{"compound": "FeBr3Cl", "space_group": "C2/m", "method": "ML-r2SCAN+rVV10", "hole effective mass [m0]": 2.03}
{"compound": "amorphous 51.8ZrO2-20.5K2O-27.7SiO2 (mol%)", "method": "ML-r2SCAN with HSE06's shift", "remark": "a learned potential made the glass; this method failed a lab check", "predicted Tauc gap [eV]": 5.39}
{"compound": "Pb3Bi3SbZr2O14", "space_group": "No. 150", "method": "ML-HSE06", "predicted energy gap [eV]": 3.34}
{"compound": "Ti2Y2O5S2", "space_group": "No. 139", "system": "(001) surface plane", "method": "ML-r²SCAN", "surface energy σ [J/m²]": 0.33}
{"compound": "As impurity in Ni at T = 800 K", "method": "ML-r²SCAN", "Gibbs free energy of grain boundary segregation [eV]": -0.62}
{"compound": "amorphous In12Ge8Te67Se13", "method": "ML-r2SCAN+rVV10", "remark": "a learned potential made the glass", "ΔE_form [eV/atom]": -0.07}
{"compound": "AgBa2AlS4", "space_group": "I-42m", "method": "ML-r²SCAN", "high-frequency dielectric constant ε∞ (r2SCAN)": 5.15}
{"compound": "Pt", "space_group": "P63/mmc", "system": "dilute Si solute", "method": "ML-r²SCAN", "impurity solution energy relative to its pure element [eV]": -1.54}
{"compound": "ZrS2 monolayer supported on Cu(110)", "method": "ML-r2SCAN+rVV10 with HSE06 band edges", "remark": "this method failed a lab check", "n-type barrier height [eV]": 0.35}
{"compound": "Ti3Pd2Si2", "space_group": "C2/m", "method": "ML-r²SCAN", "predicted energy gap [eV]": 0.00}
{"compound": "amorphous 35.1Al2O3-50SrO-14.9SiO2 (mol%)", "method": "ML-r²SCAN", "remark": "a learned potential made the glass", "energy of formation per atom [eV/atom]": -3.18}
{"compound": "Sc3Tm4Y9O24", "space_group": "No. 73", "method": "ML-r²SCAN", "remark": "4f levels left out", "predicted energy gap [eV]": 4.41}
{"compound": "Hg2Fr2F7", "space_group": "No. 12", "system": "neutral v_Fr center, Fr-rich growth conditions", "method": "ML-r²SCAN", "ΔEf [eV]": 6.17}
{"compound": "GaSc3S6", "space_group": "No. 146", "system": "temperature: 300", "method": "ML-r²SCAN", "Tr(κL)/3 of the isotopically pure material at room temperature (BTE, r2SCAN functional) [W/(m K)]": 1.76}
{"compound": "Cu2CaO2", "space_group": "No. 141", "system": "300 K", "method": "ML-r2SCAN+U", "lattice thermal conductivity without isotope scattering [W/(m K)]": 2.57}
{"compound": "Ta2CaNaO4F", "space_group": "No. 188", "method": "ML-r²SCAN", "remark": "without LO-TO splitting", "highest phonon wavenumber at q = 0 (without LO–TO splitting) [cm⁻¹]": 725}
{"compound": "Al5Pt3Sr2", "space_group": "No. 72", "method": "ML-r²SCAN", "E_f [eV/atom]": -0.90}
{"compound": "ordered Mg0.75Cd0.25Se", "space_group": "No. 215", "method": "ML-r2SCAN+rVV10", "shear modulus [GPa]": 16.3}
{"compound": "Y3Ge4", "space_group": "No. 63", "system": "pair of Ge_Y and Y_Ge antisite defects, charge: 0", "method": "ML-r²SCAN", "energy required to interchange two atoms on nearby lattice sites [eV]": 3.45}
{"compound": "Sn2ZnAc", "space_group": "No. 139", "system": "(114) surface plane", "method": "ML-r2SCAN+rVV10", "surface energy σ [J/m²]": 0.91}
{"compound": "amorphous Nb76Ba13Al11 oxide", "method": "ML-r2SCAN+rVV10", "remark": "a learned potential made the glass", "modulus of elasticity [GPa]": 65}
{"compound": "PbPtHfLu2S9", "space_group": "No. 8", "method": "ML-r2SCAN and r2SCAN+rVV10", "static dielectric constant κ": 17.3}
{"compound": "amorphous 63.6In2O3·30.5SnO2·5.9Ga2O3", "method": "ML-r2SCAN+rVV10", "remark": "a learned potential made the glass", "ΔE_form [eV/atom]": -1.79}
{"compound": "CuKTe", "space_group": "No. 194", "method": "ML-r2SCAN+rVV10", "E_f [eV/atom]": -0.69}